# Machine-learning estimates for possibly hypothetical materials (not first-principles results)

With ML-r2SCAN with HSE06 band edges, we obtain for S vacancy in LiSrCeS3 (space group Pnma) (in the growth that favours it most) (remark: further charges may be stable) a midgap formation energy of 0.75 eV.
With ML-r2SCAN meta-GGA, we obtain for V dissolved in Mo at 600 K a grain boundary segregation free energy of -0.02 eV.
Calculations on selenium at the phosphorus position (Se$_{P}$) in monoclinic Sr$_3$P$_2$ (strontium phosphide) (space group C2/m, no. 12) with an ML model of the study of a defect (r2SCAN+rVV10, against HSE06's band edges) (remark: further charges may be stable) yield a defect formation energy E$_f$ (E$_F$ at midgap, most favorable chemical potentials) of 0.07 eV.
Calculations on lanthanum at the gallium position (La$_{Ga}$) in cubic ordered In$_{1.5}$Ga$_{0.5}$O$_3$ (space group Ia$\bar{3}$, no. 206) (optimal growth conditions for forming the defect) with ML-r2SCAN with HSE06 band edges (remark: further charges may be stable) yield a midgap formation energy of 1.60 eV.
Calculations on trigonal Y$_2$Ti$_3$O$_9$ (space group P3c1, no. 158) with ML-r2SCANh yield an estimated E$_{gap}$ of 3.91 eV.
With an ML model of the study of a defect (r2SCAN, against HSE06's band edges, with one trapped carrier's self-interaction removed), we obtain for hydrogen at an interstitial site (H$_{i}$) in monoclinic B$_2$SiO$_5$ (space group C2/c, no. 15) (remark: further charges may be stable) a defect formation energy E$_f$ (E$_F$ at midgap, most favorable chemical potentials) of 1.91 eV.
With ML-r2SCAN with HSE06 band edges, we obtain for germanium at the arsenic position (Ge$_{As}$) in tetragonal Be$_2$SnSiAs$_4$ (space group I$\bar{4}$, no. 82) (remark: further charges may be stable) a (1-/0) charge transition level above the VBM of 0.24 eV.
With ML-r2SCAN meta-GGA, we obtain for rhombohedral LaEu$_2$AlN$_4$ (space group R$\bar{3}$c, no. 167) a K$_0$ of 133 GPa.
With ML-r2SCAN with hybrid band edges, we obtain for a-Hf$_{0.6}$Sc$_{0.4}$O$_{1.31}$N$_{0.33}$ in contact with 4H-SiC (remark: a learned potential made the glass; this method failed a lab check) a conduction-edge offset (Hf$_{0.6}$Sc$_{0.4}$O$_{1.31}$N$_{0.33}$ minus 4H-SiC) of 0.29 eV.
Calculations on Y2PtAu3Si4 (space group P-4m2) with ML-r2SCAN meta-GGA yield a shear modulus of 40.1 GPa.
Calculations on Si/Zn0.9375Mg0.0625Se on Ge(110) with ML-HSE06 + spin-orbit coupling (remark: this method failed a lab check) yield a conduction-band edge of Zn$_{0.9375}$Mg$_{0.0625}$Se above that of Si of 0.30 eV.
Calculations on Cd1 O2 Sr1 (space group #62) with ML-r2SCAN meta-GGA yield a K$_0$ of 106 GPa.
Calculations on barium diffusion via vacancies in orthorhombic BaSnO$_3$ (barium stannate) (space group P2$_1$2$_1$2$_1$, no. 19) (ion charge: 2, path: the easiest) with ML-HSE06 on a learned potential's paths yield a diffusion energy barrier of 1.30 eV.
Calculations on a Cr(110)/MgO(001) stack with ML-r2SCAN+rVV10 with HSE06 band edges yield a Schottky barrier Φ$_n$ of 2.91 eV.
Calculations on the a-HfSiO$_4$–Y$_3$Ti interface with ML-r2SCAN meta-GGA (remark: a learned potential made the glass) yield a rigid work of separation of 3.38 J/m².
Calculations on monoclinic W$_2$V$_2$O$_{11}$ (space group P2$_1$/c, no. 14) with ML-r2SCAN meta-GGA yield a m$_h$ of 4.4 m_0.